1. strontium oxide SrO2 (Immm): ML-DFT (r2SCAN) electronic permittivity 2.95
2. sodium uranium nitride NaUN2 (I41/amd): ML-r²SCAN and HSE06 electronic permittivity 6.45
3. zinc aluminum sulfide ZnAl2S4 (I-4): ML-r²SCAN and r²SCAN+rVV10 electronic permittivity 4.72
4. Sr4CaZn11Cu2O18 (C2/m): ML-hybrid DFT (HSE06) electronic permittivity 3.78